Surrogate-model predictions for possibly hypothetical materials:

Calculations on RhSi on top of CdTe (001) with ML-DFT-r2SCAN yield an interface energy of 1.28 J/m².
With an ML model of the study of a defect (r2SCAN+rVV10, against HSE06's band edges), we obtain for a substitutional vanadium impurity at the indium site in In$_2$SnTe in I$\bar{4}$2d (remark: further charges may be stable) a formation energy of the defect with the Fermi level at mid-gap, under growth conditions that favour it of 1.74 eV.
With ML-DFT-r2SCAN, we obtain for BaSr$_3$Nb$_4$Si$_3$Ge$_9$ in P6$_3$/mmc a predicted band gap E$_g$ of 0.00 eV.
Calculations on Mn$_2$H$_6$ClCuSe in P2$_1$/c with ML-DFT-HSE06 yield a predicted band gap E$_g$ of 3.48 eV.
With ML-DFT-r2SCAN, we obtain for the (201) facet of Nb$_2$RhSi$_2$ in P4/mbm a meta-GGA (r2SCAN) adsorption energy for *H of -0.82 eV.
With ML-r2SCAN with HSE06's shift, we obtain for glassy Ge$_{33}$Te$_{15}$Se$_{27}$S$_{25}$ (at.%) (remark: a learned potential made the glass; this method failed a lab check) a predicted Tauc gap of 1.22 eV.
Calculations on Nb$_3$Sn on top of Si (111) with ML-DFT-r2SCAN yield an interface energy of 0.12 J/m².
With ML-DFT-HSE06, we obtain for glassy Al$_2$O$_3$–La$_2$O$_3$–SiO$_2$ (31.7 mol% Al$_2$O$_3$, 30.9 mol% La$_2$O$_3$, 37.4 mol% SiO$_2$) (remark: a learned potential made the glass) a predicted energy gap including band tails of 5.48 eV.
Calculations on a substitutional gallium impurity at the tin site (Ga$_\text{Sn}$) in Mg$_2$SnGeAs$_4$ in I$\bar{4}$ (optimal growth conditions for forming the defect) with ML-r2SCAN with HSE06 band edges (remark: further charges may be stable) yield a ΔH$_f$ (E$_F$ = E$_{VBM}$ + E$_g$/2) of 0.37 eV.
With ML-HSE06 + spin-orbit coupling, we obtain for the interface of Al$_{0.0625}$Ga$_{0.9375}$As$_{0.3125}$P$_{0.6875}$ with Al$_{0.6875}$Ga$_{0.3125}$P grown on In$_{0.125}$Ga$_{0.875}$P(110) (remark: this method failed a lab check) a valence band offset E$_v$(first layer) − E$_v$(second layer) of 0.57 eV.
Calculations on the (114) surface of Sn3Cu4Si4 in Immm with ML-DFT-r2SCAN yield a workfunction of 4.46 eV.
Calculations on amorphous Si41Zr31Hf28 oxide with ML-r2SCAN+rVV10 (remark: a learned potential made the glass) yield a dens. of 5.12 g/cm^3.
With ML-r2SCAN and r2SCAN+rVV10, we obtain for NaGaHfCl6 in P-31c a static dielectric constant ε$_0$ of 11.6.
Calculations on Fm-3m Cs2TeCl6(110) on Fm-3m SnTe(110) with ML-r2SCAN+rVV10 (remark: this method failed a lab check) yield an ideal work of separation (W$_{sep}$) of 0.23 J/m².
Calculations on MgSc2Sn2 in Cc with ML-DFT-r2SCAN yield a ΔE$_f$ of -0.52 eV/atom.
With ML-r2SCAN with hybrid band edges, we obtain for Si with a Ti$_{0.6}$Sn$_{0.4}$O$_2$ overlayer (remark: a learned potential made the glass; this method failed a lab check) a conduction band offset E$_c$(insulator) − E$_c$(semiconductor) of 0.09 eV.